Q: What does ML-r²SCAN give for a TaPd3/GaN(000-1) Schottky contact?
A: The interfacial energy σ is 1.5 J/m2.

Task: estimate the ML-r²SCAN result for Ta5Si3 on GaN(000-1).
Answer: interfacial energy σ 2.1 J/m2

Task: estimate the ML-r²SCAN result for ErPt3 on Ge(001).
Answer: interfacial energy σ 0.2 J/m2

Q: What does ML-r²SCAN give for an YB12/InAlP2(001) Schottky contact?
A: The interfacial energy σ is 1.3 J/m2.

Q: What does ML-r²SCAN give for V3Pt on InGaAs2(110)?
A: The interfacial energy σ is 1.0 J/m2.

Task: estimate the ML-r²SCAN result for a Ti5Sn3/Si(100) Schottky contact.
Answer: interfacial energy σ 0.2 J/m2

Q: What does ML-r²SCAN give for a SrGe/c-BN(001) Schottky contact?
A: The interfacial energy σ is 3.8 J/m2.

Q: What does ML-r²SCAN give for a TiS/SiGe(100) Schottky contact?
A: The interfacial energy σ is 1.2 J/m2.